Rough figures, taken from calculations and perturbed at random

approximate r2SCAN meta-GGA predicts that diffusion of oxygen-site chlorine via oxygen vacancies in wurtzite BeO (3+ charge state) (remark: The guest and the vacancy have formal charges of one sign, so they may repel, and be kept together only by the definition) has a migration energy for two-dimensional diffusion in the (0 0 1) plane of 2.22 eV.